Machine-learning estimates, not calculations

When interstitial Fe (Feᵢ) diffusion in ZnTe in F4̄3m (zinc-blende, +3 charge state) is calculated with ML-predicted r2SCAN, the migration barrier is 0.67 eV.

We ran surrogate HSE06 on the Sc_Mg-Fe_Mg complex in rock-salt MgO (remark: shallow levels aren't counted) and found that its (+/0) level relative to the valence band maximum is 5.45 eV.

We ran estimated HSE06 on Zn on Si's site next to interstitial N in diamond cubic Si in Fd-3m and found that its complex binding energy (positive if bound) for Fermi level in the middle of the gap is 1.57 eV.

We ran ML-estimated HSE06 on the Ti_Zn-N_O complex in ZnGaInO₄ in P2/m (ordered alloy phase) (remark: shallow levels aren't counted) and found that its (2+/+) level relative to the valence band maximum is 0.73 eV.

When Be on Al's site next to Hf on Al's site in α-Al2O3 in R-3c is calculated with ML-estimated HSE06, the complex binding energy (positive if bound) for (Be_Al–Hf_Al) (q = -2) from Be_Al (q = -1) + Hf_Al (q = -1) is 0.08 eV.

When interstitial Au (Auᵢ) diffusion in ordered Hf₀.₅Zr₀.₅O₂ in Pc (ordered ferroelectric, +1 charge state) is calculated with ML-predicted r2SCAN, the migration barrier is 1.28 eV.

We ran ML-HSE06 on the Clᵢ-Al_Ga complex in hexagonal GaN and found that its complex binding energy (positive if bound) for (Al_Ga–Clᵢ) (q = -1) from Al_Ga (q = 0) + Clᵢ (q = -1) is 0.33 eV.

We ran ML-HSE06 on F on Si's site next to Mg on Si's site in 4H-SiC in P63mc and found that its complex binding energy (positive if bound) for (F_Si–Mg_Si) (q = +2) from F_Si (q = +2) + Mg_Si (q = 0) is 1.93 eV.